Estimates, from a fitted model

# ML-estimated highest phonon frequency [THz]; ML-estimated bulk modulus [GPa]
La2Lu8O15 = 19.3 157
Ni2Ge = 8.63 178
Ca2Fe0.5Bi1.5O5 (space group P-1) = 20.8 70
TlCl3 = 9.90 12.9
CaTe2H2O6 = 46.8 35.7
Mg2CoH6 = 60.6 71
CrOF = 20.5 126
K2Li2SiO4 = 28.0 56
Ba2PN3 (space group C2/c) = 31.7 83
ScTiO3 = 19.8 177
Cs0.0495Na0.2805V2O5 (space group C2/m) = 31.8 68
ZnIn2O4 = 18.6 168
KNbOF4 (space group Pnma) = 28.5 26.4
Cs0.01Ce0.99Ni1.72As2 = 7.70 94
Rb2NiS2 = 12.6 23.1
Sr0.7Ba0.3F2 = 9.60 64
La3GeS4 (space group I4/mcm) = 9.08 68
Nd0.1La0.9NiPO = 15.0 109
SrAl4H10Ge = 51.6 33.1
Sr2ScPO6 = 27.8 168
BaLa2NiO5 = 21.8 110
Cu2CaWO6 (space group Fm-3m) = 27.0 112
Ca7Eu3O2 = 6.86 30.2
H8MoSe4N2 = 77.4 13.9